Calculated results with some random noise added

wurtzite AlN (space group P63mc), Ga on Al's site next to a vacancy of Al by approximate hybrid DFT (HSE06) (remark: Ga_Al–v_Al can rearrange into a lower defect; v_Al can rearrange into a lower defect) => binding energy (positive if they attract) (Ga_Al(0) + v_Al(+1) → Ga_Al–v_Al(+1)) -0.01 eV
MgO, scandium-for-magnesium substitution paired with a missing magnesium atom by approximate hybrid DFT (HSE06) => binding energy (positive if they attract) (Sc_Mg(+1) + v_Mg(0) → Sc_Mg–v_Mg(+1)) 0.29 eV
quartz (SiO2) (space group P3221, No. 154), aluminum-for-silicon substitution paired with an aluminum-for-silicon substitution by approximate hybrid DFT (HSE06) => transition level below conduction band (-1/-2) 4.49 eV
GaN, iron-for-gallium substitution paired with a tin-for-gallium substitution by approximate hybrid DFT (HSE06) => binding energy (positive if they attract) (Fe_Ga(-1) + Sn_Ga(+1) → Fe_Ga–Sn_Ga(0)) 0.43 eV
monoclinic ZrO2, hafnium-for-zirconium substitution paired with an oxygen interstitial by approximate hybrid DFT (HSE06) => transition level above valence band (0/-2) 2.13 eV
α-quartz GeO2 (space group P3121, No. 152), aluminum-for-germanium substitution paired with a hydrogen interstitial by approximate hybrid DFT (HSE06) => binding energy (positive if they attract) (Al_Ge(0) + H_i(+1) → Al_Ge–H_i(+1)) 0.6 eV
HfO2 (space group Pca21), Sn migration by the vacancy mechanism, polar orthorhombic, on Hf's site, paired with a vacancy of Hf, charge -4 by approximate hybrid DFT (HSE06) (remark: The r2SCAN search in the smaller supercell gave a path whose top lies 0.5 eV above this path's highest saddle in that same cell; The r2SCAN search in 96 sites also met a path whose top is at only about 2.2 eV) => migration barrier (along [0 0 1]) 2.27 eV
Si, substitutional gold dopant paired with a substitutional gallium dopant by approximate hybrid DFT (HSE06) => binding energy (positive if they attract) (Fermi level at the valence band's top) 1.26 eV
bixbyite Sc2O3 (space group Ia-3, No. 206), diffusion of interstitial antimony, charge state +1 by approximate DFT (r2SCAN) => migration barrier (in all three dimensions) 2.22 eV
CdTe, gallium-for-cadmium substitution paired with an indium-for-cadmium substitution by approximate hybrid DFT (HSE06) => binding energy (positive if they attract) (between neutral defects) 0.2 eV
rutile SnO2, indium-for-tin substitution paired with a niobium-for-tin substitution by approximate hybrid DFT (HSE06) => transition level below conduction band (+1/0) 3.11 eV
A-La2O3, zirconium-for-lanthanum substitution paired with a hydrogen interstitial by approximate hybrid DFT (HSE06) => binding energy (positive if they attract) (Zr_La(+1) + H_i(-1) → Zr_La–H_i(0)) 0.44 eV
tetragonal SrTiO3 (space group I4/mcm, No. 140), magnesium-for-titanium substitution paired with a niobium-for-titanium substitution by approximate hybrid DFT (HSE06) (remark: sensitive to the host's soft mode; the perfect host can distort, which the reference lacks; the host may rearrange around Mg_Ti–Nb_Ti(+1); the host may rearrange around Mg_Ti(0)) => binding energy (positive if they attract) (Mg_Ti(0) + Nb_Ti(+1) → Mg_Ti–Nb_Ti(+1)) -0.21 eV
monoclinic HfZrO4 (space group Pc, No. 7), carbon-for-oxygen substitution paired with a strontium-for-hafnium substitution, long-range-ordered alloy by approximate hybrid DFT (HSE06) => transition level above valence band (0/-1) 3.66 eV
4H-SiC, missing silicon atom paired with a hydrogen interstitial by approximate hybrid DFT (HSE06) (remark: v_Si–H_i can rearrange into a lower defect; v_Si can rearrange into a lower defect) => binding energy (positive if they attract) (between neutral defects) 4.43 eV
GaAs, indium-for-gallium substitution paired with a silicon-for-gallium substitution by approximate hybrid DFT (HSE06) => binding energy (positive if they attract) (between neutral defects) -0.42 eV
theta-Al2O3, fluorine-for-oxygen substitution paired with a hafnium-for-aluminum substitution by approximate hybrid DFT (HSE06) => transition level above valence band (-1/-2) 6.33 eV
β-Ga2O3, germanium-for-gallium substitution paired with a tin-for-gallium substitution by approximate hybrid DFT (HSE06) => binding energy (positive if they attract) (Ge_Ga(+1) + Sn_Ga(+1) → Ge_Ga–Sn_Ga(+2)) -0.26 eV
CuAu-type InGaAs2, silicon-for-gallium substitution paired with a zinc-for-gallium substitution, long-range-ordered alloy by approximate hybrid DFT (HSE06) => binding energy (positive if they attract) (between neutral defects) 1.45 eV
Ge, diffusion of interstitial iron, charge state +1, unpaired electrons: 3 by approximate DFT (r2SCAN) (remark: The search reached its limit of time before it had tried every likely hop, so a lower path is likelier than usual) => migration barrier (in all three dimensions) 0.44 eV
β-Si3N4, aluminum-for-silicon substitution paired with an oxygen-for-nitrogen substitution by approximate hybrid DFT (HSE06) (remark: the host may rearrange around Al_Si–O_N(-2); the host may rearrange around O_N(-1)) => binding energy (positive if they attract) (Al_Si(-1) + O_N(-1) → Al_Si–O_N(-2)) -0.05 eV
zircon-type HfSiO4, lanthanum-for-hafnium substitution paired with a silicon antisite on the hafnium site by approximate hybrid DFT (HSE06) => binding energy (positive if they attract) (La_Hf(-1) + Si_Hf(0) → La_Hf–Si_Hf(-1)) 0.43 eV
cubic Y2O3, fluorine-for-oxygen substitution paired with a germanium-for-yttrium substitution by approximate hybrid DFT (HSE06) => transition level above valence band (-1/-2) 5.07 eV
zinc blende ZnS (space group F-43m, No. 216), diffusion of interstitial cobalt, charge state +2, unpaired electrons: 3 by approximate DFT (r2SCAN) => migration barrier (in all three dimensions) 0.65 eV